The following values are all machine-learning estimates of the named functional's results, rather than calculations or measurements. Some random noise has been added.

In the case of the Ir(001)/CaF2(111) stack with an amount of F equivalent to 1/2 ML between the layers (remark: not checked against measurements), the relaxed work of separation (impurity left on the energetically preferred surface) from ML-estimated r²SCAN is 0.6 J m-2.
For TiAl(101) on CaZrO3(001) with a sheet density of 6.5e14 O atoms per cm² where the two meet (remark: this method failed a lab check: a work of adhesion's change between two substrates), the impurity-modified work of separation at the ML-estimated r2SCAN+rVV10 level of theory is about 1.5 J m-2.
The ML-estimated r2SCAN+rVV10 data give the separation energy per unit area (after relaxation, impurity kept on the side that minimizes the energy) for NiAl(110) deposited over 8.9 N atoms per square nanometre on baddeleyite-type HfO2(111) (remark: this method failed a lab check: a work of adhesion's change between two substrates) as 2.18 J m-2.
The ML-estimated r²SCAN data give the relaxed work of separation (cost per unit area of detaching the film, with the impurity on the more favourable face) for a film of Cu(111) on La2SiO5(100) with 8.6e14 N atoms per square centimetre at the interface (remark: not checked against measurements) as about 0.4 J m-2.
Here the relaxed adhesion energy (work per area to split the interface, minimized over which surface keeps the impurity) for the In(101)/C54-type TiSi2(010) boundary decorated with Cl impurities at 6.2e14 cm⁻² (remark: this method has passed no lab check, and failed one on pairs that react) is given by ML-estimated r2SCAN+rVV10 as 0.9 J m-2.
For reference, the ML-estimated r²SCAN relaxed adhesion energy (work per area to split the interface, minimized over which surface keeps the impurity) for Au(111) on MgWO4(010) with 0.60 ML of O between them (remark: not checked against measurements) is about 0.1 J m-2.
Within the ML-estimated r2SCAN+rVV10 approximation, the work of separation (relaxed, with the impurity staying on whichever surface gives the lower energy) for Cr(110) on Sn-terminated Zr2SnC(0001) with a sheet density of 4.1e14 Cl atoms per cm² trapped beneath the film (remark: this method has passed no lab check, and failed one on pairs that react) takes the value 0.9 J m-2.
For the relaxed interfacial work of separation of Ga(010) bonded to rutile-type TiO2(110) with Cl at an areal density of 8.7 nm^-2 in between (remark: this method failed a lab check: a work of adhesion's change between two substrates), ML-estimated r2SCAN+rVV10 yields 0.8 J m-2.
